Estimates from a network trained on simulations for known or invented materials (not first-principles results):

[ML-r2SCAN] zinc indium selenide [Cmcm]: electronic permittivity by r2SCAN = 8.9
[ML-r2SCAN+rVV10 with HSE06 band edges] Sc5Si3 (0001) [P6_3/mcm] contact on Ba2ZnBi2 (110) [Ibam] (remark: this method failed a lab check): electron barrier = 0.09 eV
[ML-RPBE] Br2GeTe [Pnna], (010)-oriented surface: adsorption energy of H by RPBE = 1.05 eV
[ML-r2SCAN with HSE06 band edges] Hf5Ge3/β-Ga2O3 (100) (remark: this method failed a lab check): electron barrier = 0.12 eV